Surrogate-model predictions

| compound | case | functional | binding energy Eb (isolated defects minus complex) for Al_In^{0} + Ca_Ga^{1-} -> (Al_In–Ca_Ga)^{1-} [eV] |
|---|---|---|---|
| CuAu-type In0.5Ga0.5As | calcium–aluminum defect pair (CaGa–AlIn), an ordered alloy | ML-HSE | 0.08 |